Predictions of a model fitted to DFT

We ran ML-r²SCAN with HSE06's shift on a-Y26.4Al16.2O44.8N12.6 (remark: a learned potential made the glass; this method failed a lab check) and found that its estimated band gap energy by the Tauc method is 3.99 eV. When amorphous silicon-tellurium-selenium (18 at.% Si, 10 at.% Te and 72 at.% Se) is calculated with ML-r²SCAN with HSE06's shift (remark: a learned potential made the glass; this method failed a lab check), the estimated band gap energy by the Tauc method is 1.43 eV. When amorphous indium-zinc-selenium (10 at.% In, 4 at.% Zn and 86 at.% Se) is calculated with ML-r²SCAN with HSE06's shift (remark: a learned potential made the glass; this method failed a lab check), the estimated band gap energy by the Tauc method is 1.30 eV. We ran ML-r²SCAN with HSE06's shift on amorphous germanium-antimony-tellurium-selenium (22 at.% Ge, 16 at.% Sb, 5 at.% Te and 57 at.% Se) (remark: a learned potential made the glass; this method failed a lab check) and found that its estimated band gap energy by the Tauc method is 1.45 eV. When amorphous Si54Zr34Mo12 oxide is calculated with ML-r²SCAN with HSE06's shift (remark: a learned potential made the glass; this method failed a lab check), the estimated band gap energy by the Tauc method is 4.49 eV. When amorphous Sb18Sr29Se53 is calculated with ML-r²SCAN with HSE06's shift (remark: a learned potential made the glass; this method failed a lab check), the estimated band gap energy by the Tauc method is 1.87 eV. When amorphous Sb26Ge28Te46 is calculated with ML-r²SCAN with HSE06's shift (remark: a learned potential made the glass; this method failed a lab check), the estimated band gap energy by the Tauc method is 0.40 eV. When a-Zn28.6Al15.3Ca3.8O46N6.3 is calculated with ML-r²SCAN with HSE06's shift (remark: a learned potential made the glass; this method failed a lab check), the estimated band gap energy by the Tauc method is 2.95 eV.